According to ML-r²SCAN, Y<sub>2</sub>Sc<sub>2</sub>Sn<sub>2</sub>N (space group I4/mmm) has a DOS at the Fermi level of 0.556 per eV per atom.
According to ML-r²SCAN, Hf<sub>11</sub>Ir<sub>4</sub>Zn<sub>9</sub> (space group Cmmm) has a DOS at the Fermi level of 0.414 per eV per atom.
According to ML-r²SCAN, SrCaNi<sub>2</sub>Sn<sub>4</sub> (space group Amm2) has a DOS at the Fermi level of 0.386 per eV per atom.
At the ML-r²SCAN level, BaNb<sub>3</sub>Pt<sub>8</sub> (space group P3m1) shows a DOS at the Fermi level of 0.71 per eV per atom.